{"compound": "Al(111) in contact with LaAlO3(10−14)", "method": "ML-r2SCAN+rVV10", "remark": "this method failed a lab check", "work of separation W_sep [J/m2]": 1.17}
{"compound": "Cu(111) in contact with Sc2O3(110)", "method": "ML-r2SCAN+rVV10", "remark": "this method failed a lab check", "work of separation W_sep [J/m2]": 1.05}
{"compound": "Sn(100) in contact with Ti2N(111)", "method": "ML-r2SCAN+rVV10", "remark": "this method failed a lab check", "work of separation W_sep [J/m2]": 1.90}
{"compound": "Mg(0001) in contact with RuB2(110)", "method": "ML-r2SCAN+rVV10", "remark": "this method failed a lab check", "work of separation W_sep [J/m2]": 2.62}